Ba2Zn6Sn3 (P-62m, No. 189); ML-r²SCAN; E_f: -0.34 eV atom⁻¹
W31Sc (Fm-3m); ML-r²SCAN; shear elastic modulus: 153 GPa
amorphous Nb0.9In0.1O2.4 on SiGe; ML-r2SCAN with hybrid band edges (remark: a learned potential made the glass; this method failed a lab check); conduction band offset (Nb0.9In0.1O2.4 relative to SiGe): 0.47 eV
Zn3Ga4 (001) (P-1, No. 2); ML-RPBE; hydrogen adsorption energy calculated with the RPBE functional: 0.52 eV